- NbTe2 (P63/mmc), Te migration by the vacancy mechanism, charge: -2, path: the easiest: ML-r2SCAN+rVV10 on a learned potential's paths migration energy barrier 1.21 eV
- ordered Hf0.5Zr0.5Rh2Si (P4/mmm): ML-r²SCAN estimated E_gap 0.00 eV
- Cd2(SeO4)(OH)2 (P4/nmm): ML-r²SCAN ΔEf -1.10 eV/atom
- CoSb2Te10P2Ir (R-3m): ML-r2SCAN+rVV10, from the Fermi surface average Drude plasma frequency 1.40 eV
- amorphous SiO2/HfO2 with an oxide layer of 75% Bi and 25% V: ML-r²SCAN (remark: a learned potential made the glass; this method failed a lab check; the HfO2 is largely crystalline) threshold voltage shift -0.585 V
- Sr3Si2Al6S16 (P-1), interchange of one Al atom and one Si atom, charge: 0: ML-r²SCAN close anti-site pair energy 0.73 eV
- KMg(NH)(NH2) (Pnma), neutral vacancy on the K sublattice (V_K), K-rich: ML-r²SCAN formation energy E_f 2.46 eV
- barium hexafluoroplumbate(IV) (R-3), S-for-F substitution (S_F): ML-HSE (remark: further charges may be stable) (0/+) charge transition level above the VBM 3.63 eV
- platinum, dilute La dopant: ML-r²SCAN enthalpy of solution from the pure element -2.50 eV
- K2ZnZrSe3S (P1): ML-HSE estimated E_gap 2.54 eV
- AuSeO3 (P-1): ML-r2SCAN+rVV10 (remark: without LO-TO splitting) ω_max(Γ) 822 1/cm
- InxGa1−xN (x = 0.3125)–AlxGa1−xN (x = 0.25) heterointerface, pseudomorphic on GaN(0001): ML-HSE06 + SOC (remark: this method failed a lab check) valence-band offset (In0.3125Ga0.6875N minus Al0.25Ga0.75N) 0.55 eV